Neural-network predictions for known or invented materials (not simulated directly):

According to ML-r2SCAN+rVV10, Fm-3m Pt(111) on I-42m Zr3SiO8(101) (remark: this method failed a lab check) has a work of separation (WoS) of 1.48 J m⁻².
According to ML-r2SCAN+rVV10, tetragonal TaO2 (110) grown on rhombohedral B (10-11), coincidence cell 2 (remark: this method failed a lab check) has a work of separation (WoS) of 2.65 J m⁻².
At the ML-r2SCAN+rVV10 level, face-centered cubic Rh (100) grown on palmierite-type Sr3V2O8 (01-12) (remark: this method failed a lab check) shows a work of separation (WoS) of 1.13 J m⁻².
At the ML-r2SCAN+rVV10 level, perovskite NdGaO3 (001) grown on orthorhombic SrGd2O4 (001) (remark: this method failed a lab check) shows a work of separation (WoS) of 1.84 J m⁻².
According to ML-r2SCAN+rVV10, defect chalcopyrite ZnIn2Te4 (100) grown on cubic CdS (110) (remark: this method failed a lab check) has a work of separation (WoS) of 0.28 J m⁻².
At the ML-r2SCAN+rVV10 level, orthorhombic Ni3B (001) grown on hexagonal ZnO (10-10) (remark: this method failed a lab check) shows a work of separation (WoS) of 2.28 J m⁻².
At the ML-r2SCAN+rVV10 level, P63/mmc Tc(0001) on F-43m GaAs(111)A, fit 2 (remark: this method failed a lab check) shows a work of separation (WoS) of 2.62 J m⁻².
At the ML-r2SCAN+rVV10 level, Im-3m Li(111) on P-421m BaS3(001) (remark: this method failed a lab check) shows a work of separation (WoS) of 3.11 J m⁻².